Output of a DFT surrogate for materials that may not exist (not simulated directly).

ML-HSE06 with spin–orbit coupling predicts that the junction between AlGaP (Al fraction 0.625) and AlAsP (P fraction 0.6875) on AlAs0.125P0.875(110) (remark: this method failed a lab check) has a conduction-band edge of AlAs0.3125P0.6875 above that of Al0.625Ga0.375P of -0.21 eV.